Machine-learning estimates, not calculations

* C [Fd-3m], 1NN complex of the P_C substitutional defect with one Ni atom in an interstitial position: ML-estimated HSE06 (remark: shallow levels aren't counted) transition level above valence band (0/-1) 4.42 eV
* ferroelectric orthorhombic HfO2, Hf monovacancy with the Be-on-Hf substitution as its nearest neighbour: ML-HSE06 (remark: shallow levels aren't counted) ε(-2/-4) above the valence band maximum 2.16 eV
* α-quartz SiO2, complex of Na substituting for Si and interstitial Na at nearest-neighbour separation: estimated HSE06 (remark: shallow levels aren't counted) ε(-1/-2) referenced to the valence band edge 3.78 eV
* zinc-blende GaSb, substitutional fluorine on the antimony sublattice beside carbon in place of one gallium atom: ML-predicted HSE06 (remark: shallow levels aren't counted) thermodynamic charge transition level (0/-1) from the valence band 0.51 eV
* diamond cubic Si [Fd-3m], B at a Si site next to a H atom occupying a Si site: estimated HSE06 (remark: shallow levels aren't counted) (0/-1) level measured from the valence band maximum 0.14 eV
* B1 MgO, complex of substitutional Re on the Mg site and P occupying one Mg site at nearest-neighbour separation: surrogate HSE06 (remark: shallow levels aren't counted) (+3/+2) level measured from the valence band maximum 2.96 eV
* 3C-SiC [F-43m], Be_Si-Cu_i complex: surrogate HSE06 (remark: shallow levels aren't counted) ε(0/-1) above the valence band maximum 0.63 eV
* Hf0.5Zr0.5O2 in hafnia's polar orthorhombic form, with Hf and Zr in alternate (001) planes, single In atom replacing Zr with La substituting for Zr as its nearest neighbour: ML-HSE06 (remark: shallow levels aren't counted) +2/+1 level relative to the VBM 0.41 eV